Rough figures, taken from calculations and perturbed at random

bixbyite In2O3 (space group Ia-3), Ga on In's site next to N on O's site / approximate HSE06 hybrid DFT / complex binding energy (> 0 is attractive) for neutral defects: 0.04 eV
α-Al2O3 (space group R-3c), C on O's site next to Zr on Al's site / approximate HSE06 hybrid DFT (remark: C_O–Zr_Al(+4) may not be converged; the host may rearrange around C_O–Zr_Al(+4)) / complex binding energy (> 0 is attractive) for C_{O}^3+ + Zr_{Al}^1+ → (C_{O}–Zr_{Al})^4+: -0.99 eV